Machine-learning estimates, not calculations

Ba2MgWO6(110) [Fm-3m]/BiInO3(010) [Pna2_1] by estimated r²SCAN+rVV10 → work of separation per unit area 1.17 J/m2
Fddd TiGe2(010) on P63/mcm Nb5N6(0001) by estimated r²SCAN+rVV10 → work of separation per unit area 2.26 J/m2
InSe(0001) [R3m]/CsICl2(01-12) [R-3m] by estimated r²SCAN+rVV10 → work of separation per unit area 0.13 J/m2
LuPd(100) [Pm-3m]/InSe(0001) [P-6m2] by estimated r²SCAN+rVV10 (remark: this method failed a lab check: work of separation) → work of separation per unit area 2.26 J/m2
Sr2Ta2O7(010) [Cmcm]/MgAl2O4(100) [Fd-3m] by estimated r²SCAN+rVV10 → work of separation per unit area 1.08 J/m2
NdGa2(10-11) [P6/mmm]/ZnSnAs2(110) [I-42d] by estimated r²SCAN+rVV10 (remark: this method failed a lab check: work of separation) → work of separation per unit area 1.61 J/m2
NbGe2(10-10) [P6_222]/HfGeTe4(010) [Cmc2_1] by estimated r²SCAN+rVV10 (remark: this method failed a lab check: work of separation) → work of separation per unit area 0.92 J/m2
AuSn(10-10) [P6_3/mmc]/NbB2(10-11) [P6/mmm] by estimated r²SCAN+rVV10 → work of separation per unit area 1.5 J/m2
NbP(001) [I4_1md]/Ga2AsP(100) [P-4m2] [zincblende (110)] by estimated r²SCAN+rVV10 (remark: this method failed a lab check: work of separation) → work of separation per unit area 2.94 J/m2
TaN(11-20) [P-6m2]/Ta5Ge3(101) [I4/mcm] by estimated r²SCAN+rVV10 → work of separation per unit area 4.56 J/m2
TiC(100) [Fm-3m]/Ni3Si(100) [Pm-3m] by estimated r²SCAN+rVV10 → work of separation per unit area 3.88 J/m2
HfSi(210) [Pnma]/LaZn(100) [Pm-3m] by estimated r²SCAN+rVV10 → work of separation per unit area 2.45 J/m2